| Crystal | Space group | Theory | Universal anisotropy |
|---|---|---|---|
| Ca2WSe4 | P-1 | ML-r2SCAN+rVV10 | 1.02 |
| SrPt2Ga5 | Immm | ML-r2SCAN | 0.229 |
| GaPd4Al4 | I4/mmm | ML-r2SCAN | 1.48 |
| La3RhPt2 | P4/mmm | ML-r2SCAN | 0.52 |